# Learned estimates of DFT results for possibly hypothetical materials (not first-principles results)

ML-r2SCAN+rVV10 run on P63/mmc Lu(10-10) on P63mc ZnS(10-10) [4H polytype] (remark: this method failed a lab check) finished: work of separation = 2.24 J/m²
ML-r2SCAN run on Y-Zr-Ni-Rh compound Y₆Zr₃Ni₂₂Rh₂ in Cmcm finished: bulk modulus = 154 GPa
ML-r2SCAN run on Au in Cu at 850 K finished: free energy of segregation to grain boundaries = -0.32 eV
ML-r2SCAN+rVV10 run on Sr-Bi compound SrBi in P6̄m2 (remark: without LO-TO splitting) finished: top optical phonon = 126 cm-1